Crystal  Method  Remark  Valence band offset of the film with respect to the substrate [eV]
barium tungstate (001)/Na2HgO2 (001), fit 2  ML-r2SCAN+rVV10 with HSE06 band edges  -  -2.2
magnesium bromide (0001)/titanium trisulfide (10-1)  ML-r2SCAN+rVV10 with HSE06 band edges  -  -2.4
potassium sulfide (110)/tetragonal barium titanate (100)  ML-r2SCAN+rVV10 with HSE06 band edges  -  1.5
I-42m Cu2CdSnS4(001) on P42/mnm GeO2(100), fit 3  ML-r2SCAN+rVV10 with HSE06 band edges  -  3.5
rubidium fluoride (100)/CaGeN2 (001)  ML-r2SCAN+rVV10 with HSE06 band edges  -  -3.8
Pmn21 Cu2MgSiSe4(110) on P42/mnm SnO2(100), fit 2  ML-r2SCAN+rVV10 with HSE06 band edges  -  2.9
copper indium diselenide (110)/arsenic telluride (001)  ML-r2SCAN+rVV10 with HSE06 band edges  -  -0.2
calcium fluoride (110)/lead sulfide (100)  ML-r2SCAN+rVV10 with HSE06 band edges  -  -5.2
indium monoselenide (0001) [P63/mmc]/manganese phosphorus trisulfide (001)  ML-r2SCAN+rVV10 with HSE06 band edges  -  1.1
AlInP2 (100) [zincblende (110)]/magnesium germanium arsenide (110), fit 3  ML-r2SCAN+rVV10 with HSE06 band edges  -  -0.3
P4/nmm PrOBr(001) on I41/a BaMoO4(001)  ML-r2SCAN+rVV10 with HSE06 band edges  4f levels left out  0.5
lead sulfide (100)/holmium nitride (100), fit 2  ML-r2SCAN+rVV10 with HSE06 band edges  4f levels left out  0.0
RbLuSe2 (11-20)/tetragonal barium titanate (210), fit 3  ML-r2SCAN+rVV10 with HSE06 band edges  -  1.9
RbPrSe2 (0001)/cadmium chloride (0001)  ML-r2SCAN+rVV10 with HSE06 band edges  4f levels left out  4.9
I-42d SiO2(110) on I-42d CuInS2(110)  ML-r2SCAN+rVV10 with HSE06 band edges  -  -3.7
P-3m1 CaZn2As2(0001) on Fd-3m Si(111)  ML-r2SCAN+rVV10 with HSE06 band edges  -  0.2